Machine-learning estimates for real and hypothetical materials (not first-principles results):

Calculations on Co$_{19}$Ag$_{5}$O$_{32}$ (space group No. 160) with ML-r2SCAN+U yield a m$_{h}$ of 11.2 m0.

With ML-r2SCAN meta-GGA, we obtain for Ta$_{2}$NbB$_{3}$O$_{12}$(101) surface (space group No. 141) an E$_{vac}$ − E$_{VBM}$ of 7.29 eV.

Calculations on S on the Cd site (S$_{\mathrm{Cd}}$) in CdHgS$_{2}$ (space group No. 33) with ML-r2SCAN+rVV10 with HSE06 band edges (remark: further charges may be stable) yield a transition level ε(+1/0) measured from the VBM of 0.70 eV.

With ML-r2SCAN meta-GGA, we obtain for Rh$_{3}$Ag$_{3}$La$_{2}$ (space group No. 47) a predicted energy band gap of 0.00 eV.